According to ML-r2SCAN with HSE06 band edges, a Li atom occupying a Zn lattice site in MgZn2PbI4Cl4 (Cmc21) (remark: further charges may be stable) has an E(0/-) - E_VBM of 0.89 eV.
At the ML-r²SCAN level, a-HfSiO4 with a MnLa overlayer (remark: a learned potential made the glass; this method failed a lab check) shows a Φ_m,eff of 3.68 eV.
According to ML-r²SCAN, Hf2Co2Al (P4/mbm) has a predicted band-gap energy of 0.00 eV.
At the ML-HSE06 on a learned potential's paths level, Mg vacancy (V_Mg) diffusion in ordered Mg0.5Cd0.5Se (I-42d) (ion charge: 2, path: the easiest) shows an activation energy for migration of 0.88 eV.